Estimates, from a fitted model

For each compound: ML-estimated refractive index; ML-estimated thermal conductivity [W m⁻¹ K⁻¹]; ML-estimated volume per atom [Å³]; ML-estimated energy gap [electron volts]; ML-estimated Debye temperature [K]
Ba3Sc2Ge3O12: 1.85, 2.64, 14.63, 4.9, 430
EuNb2O6: 2.26, 2.43, 12.90, 2.3, 430
F$_{6}$H$_{8}$N$_{2}$Sn: 1.44, 1.95, 8.80, 6.9, 330
PS$_{2}$: 2.23, 4.19, 24.1, 3.1, 210
bismuth lanthanum iodide Bi$_{0.75}$La$_{0.25}$I$_{3}$: 2.87, 0.327, 43.3, 1.8, 110
strontium samarium tantalum oxide Sr$_{2}$SmTaO$_{6}$: 2.03, 2.10, 14.50, 4.4, 410
Ba4GaSbO8: 1.97, 1.40, 16.04, 3.7, 330
MnSe2InI: 2.64, 1.10, 28.4, 2.1, 150
rubidium praseodymium oxide RbPrO$_{2}$: 1.90, 2.57, 18.94, 4.4, 320
Cl$_{2}$GeY$_{2}$: 2.88, 2.22, 26.5, 0.71, 270
neodymium copper selenide Nd$_{2}$Cu$_{2}$Se$_{5}$: 3.52, 1.03, 21.8, 1.1, 240
Br$_{2}$MgO$_{6}$: 1.72, 2.19, 14.64, 5.5, 280
Sc3NTe3: 3.39, 2.25, 23.9, 0.78, 250
Cu$_{2}$O$_{12}$S$_{3}$Tl$_{2}$: 1.76, 1.72, 13.81, 2.7, 280
Br2O: 2.37, 1.73, 25.0, 2.1, 140
Na2MgReS2O10: 1.63, 2.03, 12.62, 2.5, 390